According to ML-HSE06 + spin-orbit coupling, ZnS0.375Te0.625/CdS0.625Se0.375 on GaAs(001) (remark: this method failed a lab check) has a conduction band offset ΔEc (positive if lower in ZnS0.375Te0.625) of -1.11 eV.
According to ML-HSE06 + spin-orbit coupling, an InxGa1−xAs (x = 0.4375)/AlP heterostructure, coherently strained to (001)-oriented GaP (remark: this method failed a lab check) has a conduction band offset ΔEc (positive if lower in In0.4375Ga0.5625As) of -0.09 eV.
According to ML-HSE06 + spin-orbit coupling, an In0.25Ga0.75As0.1875P0.8125/ZnxMg1−xTe (x = 0.875) heterostructure, coherently strained to (001)-oriented InP (remark: this method failed a lab check) has a conduction band offset ΔEc (positive if lower in In0.25Ga0.75As0.1875P0.8125) of 0.91 eV.
According to ML-HSE06 + spin-orbit coupling, an InAs/In0.5625Ga0.4375As0.625P0.375 heterostructure, coherently strained to (001)-oriented InP (remark: this method failed a lab check) has a conduction band offset ΔEc (positive if lower in InAs) of 0.33 eV.
At the ML-HSE06 + spin-orbit coupling level, Si0.40625Ge0.59375/AlP0.625Sb0.375 on Ge0.9375Sn0.0625(001) (remark: this method failed a lab check) shows a conduction band offset ΔEc (positive if lower in Si0.40625Ge0.59375) of 0.15 eV.
At the ML-HSE06 + spin-orbit coupling level, an InxGa1−xP (x = 0.5)/In0.375Al0.5Ga0.125As0.875P0.125 heterostructure, coherently strained to (001)-oriented In0.125Al0.875As (remark: this method failed a lab check) shows a conduction band offset ΔEc (positive if lower in In0.5Ga0.5P) of 0.05 eV.
At the ML-HSE06 + spin-orbit coupling level, an InAs1−xSbx (x = 0.6875)/AlxGa1−xSb (x = 0.8125) heterostructure, coherently strained to (001)-oriented Al0.8125Ga0.1875Sb (remark: this method failed a lab check) shows a conduction band offset ΔEc (positive if lower in InAs0.3125Sb0.6875) of 1.04 eV.
At the ML-HSE06 + spin-orbit coupling level, a CdxMg1−xS (x = 0.6875)/In0.1875Al0.8125As0.5Sb0.5 heterostructure, coherently strained to (001)-oriented Al0.9375Ga0.0625As (remark: this method failed a lab check) shows a conduction band offset ΔEc (positive if lower in Cd0.6875Mg0.3125S) of 0.50 eV.
According to ML-HSE06 + spin-orbit coupling, an In0.0625Al0.9375As0.4375P0.5625/In0.125Al0.125Ga0.75P heterostructure, coherently strained to (001)-oriented GaAs (remark: this method failed a lab check) has a conduction band offset ΔEc (positive if lower in In0.0625Al0.9375As0.4375P0.5625) of 0.19 eV.
At the ML-HSE06 + spin-orbit coupling level, a Zn0.125Cd0.1875Mg0.6875Se/MgSe heterostructure, coherently strained to (001)-oriented GaAs (remark: this method failed a lab check) shows a conduction band offset ΔEc (positive if lower in Zn0.125Cd0.1875Mg0.6875Se) of 0.34 eV.
According to ML-HSE06 + spin-orbit coupling, a GaAs1−xPx (x = 0.3125)/ZnS1−xSex (x = 0.625) heterostructure, coherently strained to (110)-oriented AlAs0.625P0.375 (remark: this method failed a lab check) has a conduction band offset ΔEc (positive if lower in GaAs0.6875P0.3125) of -0.16 eV.
According to ML-HSE06 + spin-orbit coupling, an InxGa1−xAs (x = 0.375)/InxGa1−xAs (x = 0.25) heterostructure, coherently strained to (001)-oriented InP (remark: this method failed a lab check) has a conduction band offset ΔEc (positive if lower in In0.375Ga0.625As) of 0.05 eV.